Machine-learning estimates for materials that may not exist.

Q: What does ML-r2SCAN give for Cs3RbCe2F12 (C2/c)?
A: The electron effective mass is 48 m0.

Task: estimate the ML-r2SCAN result for La3Ga4BiO12 (P21/c).
Answer: electron effective mass 1.14 m0

Q: What does ML-r2SCAN give for LiAcIrO5 (C2/c)?
A: The electron effective mass is 1.73 m0.

Task: estimate the ML-r2SCAN result for La2AsF3 (P-3m1).
Answer: electron effective mass 0.89 m0

Task: estimate the ML-r2SCAN result for Ga4V2O11 (P213).
Answer: electron effective mass 15.9 m0

Task: estimate the ML-r2SCAN result for BaCaCuO3 (C2/m).
Answer: electron effective mass 1.67 m0

Q: What does ML-r2SCAN give for Zn4In4SiSn3N12 (R-3m)?
A: The electron effective mass is 0.142 m0.

Task: estimate the ML-r2SCAN result for lithium arsenate (Li3AsO4) (I4/mmm).
Answer: electron effective mass 0.53 m0

Q: What does ML-r2SCAN+U give for Ac2La4Mo2W4O21 (I41/a)?
A: The electron effective mass is 4.1 m0.

Task: estimate the ML-r2SCAN result for Al20Si4C6Se5S5 (P-6m2).
Answer: electron effective mass 0.49 m0

Task: estimate the ML-r2SCAN+rVV10 result for ReS6Br2 (P-1).
Answer: electron effective mass 3.5 m0

Task: estimate the ML-r2SCAN result for calcium pyrovanadate (Ca2V2O7) (Fd-3m).
Answer: electron effective mass 0.69 m0

Task: estimate the ML-r2SCAN+rVV10 result for Pb3O2(CrO4) (P21/m).
Answer: electron effective mass 3.1 m0

Task: estimate the ML-r2SCAN result for CaBeGeO4 (Cmcm).
Answer: electron effective mass 0.46 m0

Q: What does ML-r2SCAN+rVV10 give for sodium telluride (Na2Te) (Pnma)?
A: The electron effective mass is 0.202 m0.

Q: What does ML-r2SCAN+rVV10 give for KCrP2TeS6 (C2)?
A: The electron effective mass is 4.5 m0.